# A fitted model's guesses for real and hypothetical materials

compound & theory & γ$_{int}$ [J/m²] \\
\hline
RuGa on BP(001) & ML-r2SCAN meta-GGA & 1.05 \\
ZnTe(110) with an YGa$_{6}$ overlayer & ML-r2SCAN meta-GGA & 0.07 \\
AlN(10-10) with an ErGa$_{3}$ overlayer & ML-r2SCAN meta-GGA & 1.53 \\
ZnSe(110) with a Nb$_{3}$Ga overlayer & ML-r2SCAN meta-GGA & 0.61 \\
GaN(000-1) with a RhGe overlayer & ML-r2SCAN meta-GGA & 1.72 \\
In$_{2}$AsP(001) with a LaSe overlayer & ML-r2SCAN meta-GGA & 0.13 \\
MoSi2 on AlGaN2(000-1) & ML-r2SCAN meta-GGA & 1.95 \\
GaN(10-10) with a V$_{2}$B$_{3}$ overlayer & ML-r2SCAN meta-GGA & 2.44 \\